Calculated results with some random noise added

With approximate HSE06, we obtain for a complex of S in place of one C atom and S substituting for C in 4H-SiC (remark: S_C–S_C(+4) may not be converged) a +4/+3 thermodynamic level (from VBM) of 2.08 eV.